| Compound | Symmetry | Case | Method | Remark | Result |
|---|---|---|---|---|---|
| Pm-3m RuAl(100) on I-42d CuGaS2(101) | - | - | ML-r²SCAN+rVV10 | this method failed a lab check | work of interfacial separation 2.9 J/m2 |
| F-43m GaP (100) with an Im-3m K (110) overlayer | - | - | ML-r²SCAN+rVV10 | this method failed a lab check | work of interfacial separation 1.0 J/m2 |
| PdIn | Pm-3m | (111) surface | ML-RPBE | - | *COOH adsorption energy ΔE from RPBE 0.0 eV |
| CaTh2As3 | #12 | - | ML-r²SCAN+rVV10 | - | ΔHf -1.6 eV atom⁻¹ |
| amorphous (ZnO)0.907(Al2O3)0.093 | - | - | ML-r²SCAN+rVV10 | a learned potential made the glass | E 92 GPa |
| Pm-3m TiIr3(111) on Pm-3m ScRh3(110) | - | - | ML-r²SCAN+rVV10 | this method failed a lab check | work of interfacial separation 5.2 J/m2 |
| In9Ag3Sb16 | #11 | - | ML-DD-RSH-CAM with spin-orbit coupling | - | predicted Eg 0.3 eV |
| Na12TeS3F4 | #221 | - | ML-r²SCAN+rVV10 | - | incompressibility 39 GPa |
| Rb3LiU2Cu6Se9 | P-1 | - | ML-r²SCAN+rVV10 | - | hole mass 4 m_0 |
| NaSnBi2AsO8 | #1 | N substitutional on O | ML-r²SCAN with HSE06 band edges | further charges may be stable | trap level Et − Ev (-1/0) 1.2 eV |
| Nb0.6Ge0.4O2.3 deposited on 1L WSe2 | - | - | ML-r²SCAN with hybrid band edges | a learned potential made the glass; this method failed a lab check | conduction-band offset ΔEc (Nb0.6Ge0.4O2.3 minus WSe2) -0.1 eV |
| Au3Si4P4H | #160 | gold–phosphorus anti-site defect pair, charge: 0 | ML-r2SCAN meta-GGA | - | antisite pair formation energy (nearby sites) 2.1 eV |
| Si (110) covered by ScRu | - | - | ML-r²SCAN with HSE06 band edges | this method failed a lab check | Schottky barrier height for electrons 0.4 eV |
| (0001)-oriented Ta2Hf3Ru surface | #166 | - | ML-r2SCAN meta-GGA | - | electron work function 3.6 eV |
| (B,Ho)Ox-inserted amorphous SiO2/HfO2 (inserted cations: 50% B, 50% Ho) | - | - | ML-r2SCAN meta-GGA | a learned potential made the glass; this method failed a lab check; the HfO2 is largely crystalline | shift in threshold voltage -0.24 V |
| (110)-oriented ZrV4Mn2 surface | #139 | - | ML-r2SCAN meta-GGA | - | E_surf 2.1 J/m2 |
| Ca4TiSn3Si4O20 | #2 | - | ML-r2SCAN meta-GGA | - | electronic dielectric constant 3.4 |
| 1L HfSe2/Ir (111) | - | - | ML-r²SCAN+rVV10 with HSE06 band edges | this method failed a lab check | Schottky barrier height for electrons 0.4 eV |
| 1L GaTe/Rh (110) | - | - | ML-r²SCAN+rVV10 | - | work of adhesion W_adh for rigid separation 1.7 J/m2 |
| La6AuSn2 | P-62m | - | ML-r2SCAN meta-GGA | - | free-carrier plasma frequency 1.8 eV |
| InAuGa2 | #63 | neutral Au vacancy, Au-rich | ML-r2SCAN meta-GGA | - | E_form 1.0 eV |
| K2SrSnTe4 | I-42m | - | ML-r²SCAN and r²SCAN+rVV10 | - | static k value 10 |
| amorphous Si81H19 (at.%, 2.319 g/cc) | - | - | ML-r²SCAN+rVV10 | a learned potential made the glass | E 105 GPa |
| BePd on 3C-SiC(001) | - | - | ML-r2SCAN meta-GGA | - | interface energy 1.4 J/m2 |
| LiTbSe2 | #166 | Sn substitutional on Tb | ML-r²SCAN+rVV10 with HSE06 band edges | further charges may be stable; 4f levels left out | trap level Et − Ev (0/+1) 1.2 eV |
| Ca3Pd12Bi | P4/mmm | - | ML-r2SCAN meta-GGA | - | intrinsic resistivity at 300 K 26 μΩ-cm |
| I-42d CuGaSe2 (101) with a Fm-3m HfC (100) overlayer | - | - | ML-r²SCAN+rVV10 | this method failed a lab check | work of interfacial separation 0.9 J/m2 |
| P-4m2 AlGaAs2 (100) [zincblende (110)] with a R-3c GaF3 (10-14) overlayer | - | - | ML-r²SCAN+rVV10 with HSE06 band edges | - | valence band offset ΔEv (positive if lower in AlGaAs2) -6.2 eV |
| (001)-oriented Cu2CaGeSe4 surface | #121 | - | ML-r2SCAN meta-GGA | - | E_surf 0.3 J/m2 |
| (113)-oriented ordered Hf0.5Zr0.5Sn2 surface | #38 | - | an ML model of the study of adsorption in HSE06 (starting from r²SCAN's structures) | - | ΔE_O* (HSE06) -1.7 eV |
| SrTh3N4 | #221 | - | ML-r2SCAN meta-GGA | - | intrinsic resistivity at 300 K 21 μΩ-cm |
| C2/c Y2GeO5 (10-1) covered by Pm-3m ScAl3 (111) | - | - | ML-r²SCAN+rVV10 with HSE06 band edges | this method failed a lab check | Schottky barrier height for electrons 1.4 eV |